These calculated values have been blurred a little, so none is exact

At the approximate HSE06 level, F on O's site next to a vacancy of O in zircon, ZrSiO4 (remark: the host may rearrange around F_O(-1)) shows a complex binding energy for total charge -2 of 0.68 eV. At the approximate r2SCAN level, Ru(i) with charge 0 in C (space group Fd-3m) (diamond-cubic, unpaired electrons: 2) (remark: If the spin changes on the way, to 0 unpaired electrons, the barrier in r2SCAN could be as low as 4.01 eV; If the spin changes on the way, to 0 unpaired electrons, the barrier in HSE06 could be as low as 3.85 eV) shows an energy barrier for diffusion (excluding formation) (in all three dimensions) of 3.97 eV. At the approximate HSE06 level, a single Lu atom replacing Hf as a nearest neighbour of the Ca_Hf substitutional defect in monoclinic HfO2 (space group P21/c) shows a pair binding energy at total charge -3 of 0.13 eV. At the approximate HSE06 level, Al on B's site next to B on N's site in hexagonal BN shows a 0/-1 charge-state transition energy above the VBM of 3.63 eV. According to approximate r2SCAN, diffusing Ru interstitials in the +2 charge state in BeO (space group P63mc) (wurtzite) has a kinetic barrier to long-range diffusion (in all three dimensions) of 3.28 eV. At the approximate HSE06 level, a complex of a Na atom occupying a Cu site and Zn substituting for Cu in cuprite Cu2O shows a E_B (neutral) of 0.16 eV. According to approximate HSE06, Mo on W's site next to a vacancy of W in 2H-WS2 has a (0/-1) level measured from the valence band maximum of 0.42 eV. According to approximate HSE06, Al at a site normally held by Zr as a nearest neighbour of a single N atom replacing O in m-ZrO2 (remark: the host may rearrange around Al_Zr–N_O(0)) has a complex binding energy for total charge 0 of 1.13 eV. According to approximate HSE06, a vacant Ti site next to a H interstitial in anatase TiO2 has a binding energy when E_F lies at the conduction band's bottom of 1.37 eV. According to approximate HSE06, N vacancy in beta-Si3N4 has a ε(-2/-3) above the valence band maximum of 4.66 eV. According to approximate HSE06, Li occupying one Ga site and Li occupying one Ga site side by side in wurtzite GaN (space group P63mc) has a binding energy (attraction positive) for Li_Ga(-2) + Li_Ga(-1) → Li_Ga–Li_Ga(-3) of -0.49 eV. According to approximate r2SCAN, Pd migration by the vacancy mechanism in NiSi2 (space group Fm-3m) (fluorite-type, on Ni's site, paired with a vacancy of Ni) (remark: In r2SCAN the search met a form with two or more host atoms on other elements' sites, 2.0 eV under the path's top) has a diffusion barrier (in all three dimensions) of 3.13 eV. According to approximate r2SCAN, interstitial tin diffusion in SiC (space group F-43m) (3C, charge +2) (remark: The final single points moved r2SCAN's barrier by +0.29 eV, so it depends on the k-points, or on which electronic state a run finds; In r2SCAN another form that isn't compact lies up to 0.3 eV below the one that the barrier counts from; At the lowest form or the saddle a carrier is only weakly bound, and spreads over much of the supercell; At the highest saddle the closed shell isn't the lowest electronic state) has a migration barrier (in all three dimensions) of 3.34 eV. According to approximate HSE06, diffusing Sb interstitials with charge +5 in InGaZnO4 (ordered crystalline) (remark: In r2SCAN a form with the displaced host atom further from the guest, or the host further rearranged, lies up to 0.8 eV below the lowest compact form; The lowest form's or the saddle's largest moves, in the smaller cell and then in HSE06, add up to over 0.8 Å, so HSE06's value is less sure) has a migration barrier (along [0 1 0]) of 2.55 eV. At the approximate HSE06 level, the Mg_Ga-Te_As pair in zinc-blende GaAs shows a binding energy of the 0 complex of 0.29 eV. At the approximate HSE06 level, N replacing an O atom next to an extra, interstitial Na atom in alpha-quartz SiO2 (space group P3221) (remark: the host may rearrange around N_O–Na_i(-2); some electrons of N_O–Na_i(-2) may be the host's own; the host may rearrange around Na_i(-1)) shows a defect-pair binding energy for N_O(-1) + Na_i(-1) → N_O–Na_i(-2) of 0.05 eV. At the approximate HSE06 level, substitutional N on the O site next to Zr substituting for Sc in bixbyite Sc2O3 shows a binding energy (positive if they attract) (N_O(+1) + Zr_Sc(+1) → N_O–Zr_Sc(+2)) of -0.29 eV. According to approximate HSE06, Sn_Ge + V_Ge complex in charge state -4 in rutile GeO2 has a migration enthalpy (along [0 0 1]) of 3.04 eV. According to approximate HSE06, N on the O site beside a F_O substitution in hexagonal La2O3 has a fixed-charge binding energy (q = -2) of 0.45 eV. According to approximate HSE06, a vacancy left by a missing O atom adjacent to one Y atom in place of a host Al atom in sapphire (Al2O3) has a thermodynamic +2/+1 level above the valence band of 3.4 eV. At the approximate r2SCAN level, Cl on the Te site paired with a Te vacancy in charge state +1 in CdTe (zinc-blende) (remark: The lowest form's or the saddle's largest moves, in the smaller cell and then in HSE06, add up to over 0.8 Å, so HSE06's value is less sure) shows a long-range migration barrier (in all three dimensions) of 1.41 eV. At the approximate HSE06 level, a complex of an In_Sn substitution and a Sb_Sn substitution in tetragonal rutile SnO2 shows a charge-neutral pair binding energy of 2.34 eV. According to approximate HSE06, a nearest-neighbor pair of a vacancy on the Zn site and a Cl atom occupying a Se site in zinc-blende ZnSe (space group F-43m) has a binding energy (Fermi level at the conduction band's bottom) of 1.51 eV. At the approximate HSE06 level, the Bi-on-Si substitution in the first coordination shell of substitutional P on the Si site in silicon shows a binding energy of the 0 complex of 0.82 eV. At the approximate HSE06 level, S occupying one O site and substitutional Li on the Zn site on neighbouring sites in wurtzite ZnO (space group P63mc) (remark: Li_Zn–S_O(+3) has rearranged away from the named sites; Li_Zn–S_O(+3) may not be converged; a level of Li_Zn(0) may be missing; Li_Zn probably holds its hole too weakly here; the host may rearrange around S_O(+2)) shows a binding energy (positive if they attract) (Li_Zn(0) + S_O(+2) + h⁺ → Li_Zn–S_O(+3)) of 2.89 eV. At the approximate HSE06 level, the La_Hf-Y_Hf complex in HfSiO4 (space group I41/amd) (remark: a lower state of La_Hf–Y_Hf(+1) may be missing) shows a binding energy (positive if they attract) (La_Hf(+1) + Y_Hf(0) → La_Hf–Y_Hf(+1)) of -0.06 eV. At the approximate HSE06 level, a complex of a Cd atom occupying an In site and Zn at an In site in zinc-blende InP (space group F-43m) (remark: Cd_In–Zn_In(-1) may not be converged) shows a complex binding energy, Cd_In(-1) + Zn_In(-1) + h⁺ → Cd_In–Zn_In(-1) of -0.32 eV. According to approximate HSE06, a nearest-neighbor pair of a Ge vacancy and B at a Si site in zinc-blende SiGe (space group F-43m) (an ordered alloy) (remark: B_Si–v_Ge(0) can rearrange into a lower defect; B_Si(-1) can rearrange into a lower defect; v_Ge(0) can rearrange into a lower defect) has a binding energy (positive if they attract) (between neutral defects) of 0.83 eV. At the approximate HSE06 level, a nearest-neighbor pair of nitrogen at an oxygen site and substitutional fluorine on the oxygen sublattice in bixbyite In2O3 (remark: F_O–N_O(+5) may not be converged) shows a E_C − ε(+5/+4) of 1.68 eV. At the approximate HSE06 level, a complex of In on the Ge site and a missing Ge atom in diamond-cubic Ge (space group Fd-3m) shows a Fermi-level-dependent binding energy at the conduction band's bottom of 0.56 eV. At the approximate HSE06 level, a N atom occupying an O site beside substitutional Ga on the Hf sublattice in HfZrO4 (space group Pc) (an ordered alloy) shows a thermodynamic charge transition level (+1/-2) from the valence band of 1.89 eV. According to approximate HSE06, one C atom in place of a host N atom with one N atom in place of a host O atom as its nearest neighbour in Si2N2O (space group Cmc21) has a thermodynamic -1/-2 level above the valence band of 3.03 eV.